Estimates from a network trained on simulations for possibly hypothetical materials (not simulated directly)

- F-43m ZnSe(110) on P63/mmc MoTe2(0001): ML-r2SCAN+rVV10 (remark: this method failed a lab check) work of separation 0.3 J/m²